Properties predicted by machine learning for materials that may not exist.

In0.5625Al0.1875Ga0.25As/Zn0.125Cd0.1875Mg0.6875Se on In0.2Ga0.8As(001) by ML-HSE06 + SOC (remark: this method failed a lab check) -> valence band discontinuity ΔE<sub>v</sub> (positive if higher in the first layer) 1.4 eV
InAsP (P content 81.25%)/InAlP (In content 87.5%), coherently strained to (110)-oriented GaSb by ML-HSE06 + SOC (remark: this method failed a lab check) -> valence band discontinuity ΔE<sub>v</sub> (positive if higher in the first layer) 0.1 eV
In0.75Al0.25P/In0.5Ga0.5As0.3125P0.6875 on GaAs(110) by ML-HSE06 + SOC (remark: this method failed a lab check) -> valence band discontinuity ΔE<sub>v</sub> (positive if higher in the first layer) -0.3 eV
In0.3125Ga0.6875As0.75Sb0.25/In0.625Al0.375As on GaSb(001) by ML-HSE06 + SOC (remark: this method failed a lab check) -> valence band discontinuity ΔE<sub>v</sub> (positive if higher in the first layer) 0.4 eV
InAlAs (In content 25%)/AlGaAs (Al content 18.75%), coherently strained to (110)-oriented GaAs by ML-HSE06 + SOC (remark: this method failed a lab check) -> valence band discontinuity ΔE<sub>v</sub> (positive if higher in the first layer) -0.2 eV
MgZnO (Mg content 25%)/AlGaN (Al content 18.75%), coherently strained to (10−10)-oriented In<sub>0.3125</sub>Al<sub>0.6875</sub>N by ML-HSE06 + SOC (remark: this method failed a lab check) -> valence band discontinuity ΔE<sub>v</sub> (positive if higher in the first layer) -0.1 eV
GaAsP (P content 31.25%)/AlGaAs (Al content 12.5%), coherently strained to (001)-oriented GaAs by ML-HSE06 + SOC (remark: this method failed a lab check) -> valence band discontinuity ΔE<sub>v</sub> (positive if higher in the first layer) 0.0 eV
In0.375Ga0.625As0.25P0.75/In0.0625Ga0.9375As on InP(001) by ML-HSE06 + SOC (remark: this method failed a lab check) -> valence band discontinuity ΔE<sub>v</sub> (positive if higher in the first layer) -0.3 eV